Estimates, from a fitted model

The ML-estimated formation enthalpy of CsPO$_{3}$ is -2.65 eV/atom at ambient temperature. The ML-estimated formation enthalpy of CsTmSiO$_{4}$ (Pna2$_{1}$) is -3.27 eV/atom at ambient temperature. The ML-estimated energy gap of NaNb$_{0.42}$P$_{0.58}$O$_{3}$ is 2.8 electron volts at ambient temperature. The ML-estimated Hill shear modulus of Ti$_{3}$Si$_{0.4}$Ge$_{0.6}$C$_{2}$ is 145 GPa at ambient temperature.